Machine-learning estimates, not calculations

| Formula | Functional | Remark | Ideal work of separation (W_sep) [J/m2] |
|---|---|---|---|
| YSi₂ (001) [I4₁/amd] on top of Hf (0001) [P6₃/mmc] | ML-r2SCAN+rVV10 | - | 3.9 |
| PdGe (101) [Pnma] on top of Mo₃Ge (100) [Pm-3n] | ML-r2SCAN+rVV10 | - | 3.5 |
| ZrCoBi (100) [F-43m] on top of K₂UO₄ (001) [I4/mmm] | ML-r2SCAN+rVV10 | - | 1 |
| IrO₂ (101) [P4₂/mnm] on top of Ta₂C (0001) [P-3m1] | ML-r2SCAN+rVV10 | - | 5.9 |
| Cs (110) [Im-3m] on top of Na (100) [Im-3m] | ML-r2SCAN+rVV10 | - | 0.2 |
| Pnma Cr3C2(001) on P4/nmm HfSiS(001) | ML-r2SCAN+rVV10 | - | 2.2 |
| CaCN₂ (01-12) [R-3m] on top of LaAlO₃ (10-11) [R-3c] | ML-r2SCAN+rVV10 | - | 0.8 |
| P63/mmc Ho(10-10) on P63mc InN(10-10) | ML-r2SCAN+rVV10 | this method failed a lab check: work of separation | 3.3 |
| ThNi₂ (0001) [P6/mmm] on top of Ag (110) [Fm-3m] | ML-r2SCAN+rVV10 | - | 2.6 |
| ZrS₂ (0001) [P-3m1] on top of DyCl₃ (001) [Cmcm] | ML-r2SCAN+rVV10 | - | 0.1 |
| HoHg (111) [Pm-3m] on top of LuIr₂ (111) [Fd-3m] | ML-r2SCAN+rVV10 | - | 4.1 |
| Au (110) [Fm-3m] on top of Zr₅Al₃C (10-10) [P6₃/mcm] | ML-r2SCAN+rVV10 | - | 3.7 |
| I41/amd Sn(110) on C2/c LaNbO4(110) | ML-r2SCAN+rVV10 | this method failed a lab check: work of separation | 0.5 |
| Sn (101) [I4₁/amd] on top of Co₂FeGa (111) [Fm-3m] | ML-r2SCAN+rVV10 | - | 3.2 |
| Immm V3B4(112) on Fddd RuAl2(001) | ML-r2SCAN+rVV10 | this method failed a lab check: work of separation | 3.7 |
| PbS (111) [Fm-3m] on top of Li₃P (0001) [P6₃/mmc] | ML-r2SCAN+rVV10 | - | 1.1 |
| V₂AlC (0001) [P6₃/mmc] on top of Ag (110) [Fm-3m] | ML-r2SCAN+rVV10 | - | 2.9 |
| CaSb₂O₆ (10-12) [P-31m] on top of TlCl (100) [Pm-3m] | ML-r2SCAN+rVV10 | - | 0.5 |
| Cmc21 WP2(010) on P63/mmc NiSb(10-10) | ML-r2SCAN+rVV10 | - | 1.8 |
| SrPd₅ (0001) [P6/mmm] on top of SrMg₂Bi₂ (0001) [P-3m1] | ML-r2SCAN+rVV10 | this method failed a lab check: work of separation | 2.5 |
| PtCoO₂ (0001) [R-3m] on top of Sr₂Ge (010) [Pnma] | ML-r2SCAN+rVV10 | this method failed a lab check: work of separation | 3.8 |
| Ta₃B₂ (111) [P4/mbm] on top of Pt (100) [Fm-3m] | ML-r2SCAN+rVV10 | - | 5.9 |
| SrHfO₃ (010) [Pnma] on top of Al₂O₃ (100) [C2/m] | ML-r2SCAN+rVV10 | - | 2.1 |
| PrHg (110) [Pm-3m] on top of NbP (103) [I4₁md] | ML-r2SCAN+rVV10 | - | 2.1 |
| TmTl (111) [Pm-3m] on top of CsS (010) [Immm] | ML-r2SCAN+rVV10 | this method failed a lab check: work of separation | 1.6 |
| Cmce Ga(001) on Pm-3m TmAu(111) | ML-r2SCAN+rVV10 | - | 2.4 |
| GeTe (111) [Fm-3m] on top of ZnAl₂S₄ (111) [Fd-3m] | ML-r2SCAN+rVV10 | - | 0.9 |
| 4H SiC (11-20) on top of CaMoO₄ (001) [I4₁/a] | ML-r2SCAN+rVV10 | - | 2.3 |
| ZrW₂ (110) [Fd-3m] on top of PrN (100) [Fm-3m] | ML-r2SCAN+rVV10 | this method failed a lab check: work of separation | 2.9 |
| Pm-3m ZrIr3(111) on Im-3m Ta(110) | ML-r2SCAN+rVV10 | - | 5.5 |
| Pna21 MgSiN2(010) on R-3c GaF3(01-12) | ML-r2SCAN+rVV10 | - | 2 |
| SrNbO₃ (010) [Pnma] on top of SrHfO₃ (101) [Pnma] | ML-r2SCAN+rVV10 | this method failed a lab check: work of separation | 2.9 |